Estimates, from a fitted model

compound | ML-estimated shear modulus [GPa]
NbBr2F11 = 8.0
SrEr2Fe2Se7 = 23.5
Ti3InN = 76
Zn2Ge = 36.2
monoclinic CaSi2F10 (C2/c) = 20.6
DyGa5Cu = 45.0
YbNi2Zn3 = 44.9
HoAgF4 = 27.9
VCu2Ge = 48.8
Nb0.7V0.3 = 37.8
LaSc3Cl2O5 = 44.8
CsSmCuS3 = 20.6
Cu54Mn23Al23 = 48.7
hexagonal Zr3CuN2 (P63/mmc) = 95
HfTi2Ni4Sb4 = 60
Zn2Si = 51